Estimates for ideal, clean interfaces

Calculations on TaB₂(101̄1) (P6/mmm) on a LaPd₃(110) (Pm3̄m) substrate with ML-estimated r2SCAN+rVV10 yield an ideal work of separation (W_sep) of 3 J/m^2.
Calculations on Pt(100) (Fm3̄m) on a RuTe₂(110) (Pa3̄) substrate with ML-estimated r2SCAN+rVV10 (remark: this method failed a lab check: work of separation) yield an ideal work of separation (W_sep) of 2.69 J/m^2.
Calculations on CoPt(001) (P4/mmm) on an YAg(110) (Pm3̄m) substrate with ML-estimated r2SCAN+rVV10 yield an ideal work of separation (W_sep) of 3.76 J/m^2.
With ML-estimated r2SCAN+rVV10, we obtain for PtIn₂(111) (Fm3̄m) on a ZrTe₂(0001) (P3̄m1) substrate an ideal work of separation (W_sep) of 0.64 J/m^2.
Calculations on CuTe(001) (Pmmn) on a NbAs(001) (I4₁md) substrate with ML-estimated r2SCAN+rVV10 yield an ideal work of separation (W_sep) of 2.21 J/m^2.
Calculations on NbN(100) (Fm3̄m) on a NiAl(110) (Pm3̄m) substrate with ML-estimated r2SCAN+rVV10 yield an ideal work of separation (W_sep) of 2.02 J/m^2.
Calculations on Pm-3m TlCl(110) on Pnma LaYO3(110) with ML-estimated r2SCAN+rVV10 yield an ideal work of separation (W_sep) of 0.88 J/m^2.
With ML-estimated r2SCAN+rVV10, we obtain for PbSb₂O₆(101̄1) (P3̄1m) on a BaI₂(101) (Pnma) substrate an ideal work of separation (W_sep) of 0.66 J/m^2.
Calculations on LuIr₂(100) (Fd3̄m) on a Ru₂Si(001) (Pnma) substrate with ML-estimated r2SCAN+rVV10 yield an ideal work of separation (W_sep) of 4.07 J/m^2.
With ML-estimated r2SCAN+rVV10, we obtain for CoGe₂(201) (Cmce) on a NbGa₃(001) (I4/mmm) substrate an ideal work of separation (W_sep) of 2.61 J/m^2.
With ML-estimated r2SCAN+rVV10, we obtain for TaN(100) (Fm3̄m) on a KLaS₂(101̄4) (R3̄m) substrate (remark: this method failed a lab check: work of separation) an ideal work of separation (W_sep) of 0.78 J/m^2.
Calculations on Cu₂CdSiTe₄(001) (I4̄2m) on a SrHBr(001) (P4/nmm) substrate with ML-estimated r2SCAN+rVV10 yield an ideal work of separation (W_sep) of 0.31 J/m^2.
With ML-estimated r2SCAN+rVV10, we obtain for Ru₅Si₃(110) (Pbam) on a KMgF₃(110) (Pm3̄m) substrate (remark: this method failed a lab check: work of separation) an ideal work of separation (W_sep) of 0.76 J/m^2.
With ML-estimated r2SCAN+rVV10, we obtain for Se(101̄0) (P3₁21) on a CuGaS₂(101) (I4̄2d) substrate an ideal work of separation (W_sep) of 0.45 J/m^2.
Calculations on TiIr₃(100) (Pm3̄m) on a Ti₂InN(0001) (P6₃/mmc) substrate with ML-estimated r2SCAN+rVV10 yield an ideal work of separation (W_sep) of 6.65 J/m^2.
Calculations on Cr₃C₂(101) (Pnma) on a PtSb(101̄0) (P6₃/mmc) substrate with ML-estimated r2SCAN+rVV10 yield an ideal work of separation (W_sep) of 2.01 J/m^2.
With ML-estimated r2SCAN+rVV10, we obtain for Cmcm ZrSi(001) on I4/mmm Ca2ZnN2(110) (remark: this method failed a lab check: work of separation) an ideal work of separation (W_sep) of 1.77 J/m^2.
With ML-estimated r2SCAN+rVV10, we obtain for Ru₂Si(100) (Pnma) on a HoTl(110) (Pm3̄m) substrate an ideal work of separation (W_sep) of 3.68 J/m^2.
With ML-estimated r2SCAN+rVV10, we obtain for Ca₂PI(0001) (R3̄m) on a RbLuSe₂(0001) (R3̄m) substrate an ideal work of separation (W_sep) of 0.22 J/m^2.
Calculations on ZnS(100) (F4̄3m) on a MoO₃(100) (Pnma) substrate with ML-estimated r2SCAN+rVV10 yield an ideal work of separation (W_sep) of 0.47 J/m^2.
Calculations on NdMg₂(111) (Fd3̄m) on a SrZn₂As₂(0001) (P3̄m1) substrate with ML-estimated r2SCAN+rVV10 (remark: this method failed a lab check: work of separation) yield an ideal work of separation (W_sep) of 1.88 J/m^2.
With ML-estimated r2SCAN+rVV10, we obtain for KAs(001) (P2₁2₁2₁) on a NaBr(100) (Fm3̄m) substrate an ideal work of separation (W_sep) of 0.28 J/m^2.
Calculations on Sr(0001) (P6₃/mmc) on a CoGa(110) (Pm3̄m) substrate with ML-estimated r2SCAN+rVV10 yield an ideal work of separation (W_sep) of 2.02 J/m^2.
Calculations on TiN(100) (Fm3̄m) on a GaF₃(101̄4) (R3̄c) substrate with ML-estimated r2SCAN+rVV10 (remark: this method failed a lab check: work of separation) yield an ideal work of separation (W_sep) of 1.17 J/m^2.
Calculations on Pd₃Sn(100) (Pm3̄m) on a VP(101̄0) (P6₃/mmc) substrate with ML-estimated r2SCAN+rVV10 yield an ideal work of separation (W_sep) of 3.25 J/m^2.
Calculations on Fd-3m HfMo2(110) on P63/mmc Tc(10-10) with ML-estimated r2SCAN+rVV10 yield an ideal work of separation (W_sep) of 5.05 J/m^2.
With ML-estimated r2SCAN+rVV10, we obtain for Fm-3m YSe(100) on Pbam Ru5Si3(100) an ideal work of separation (W_sep) of 2.48 J/m^2.
Calculations on F-43m AlAs(100) on P-4m2 AlInAs2(100) [zincblende (110)] with ML-estimated r2SCAN+rVV10 yield an ideal work of separation (W_sep) of 1.16 J/m^2.
Calculations on W(100) (Pm3̄n) on a LaMg₃(110) (Fm3̄m) substrate with ML-estimated r2SCAN+rVV10 yield an ideal work of separation (W_sep) of 3.14 J/m^2.
With ML-estimated r2SCAN+rVV10, we obtain for Cr₅B₃(101) (I4/mcm) on a BiO₂(100) (C2/c) substrate (remark: this method failed a lab check: work of separation) an ideal work of separation (W_sep) of 3.28 J/m^2.
Calculations on Sb₂Te₃(0001) (R3̄m) on a BAs(111)B (F4̄3m) substrate with ML-estimated r2SCAN+rVV10 yield an ideal work of separation (W_sep) of 0.32 J/m^2.
With ML-estimated r2SCAN+rVV10, we obtain for Fm-3m Au(100) on Fm-3m AcH2(110) an ideal work of separation (W_sep) of 1.99 J/m^2.